Bear in mind that dichromium carbide has an ML-estimated Debye characteristic temperature of 636 K.
Bear in mind that HgLa2Se4 has an ML-estimated Debye characteristic temperature of 192 K.
Bear in mind that Cu3S2Sn2 has an ML-estimated Debye characteristic temperature of 189 K.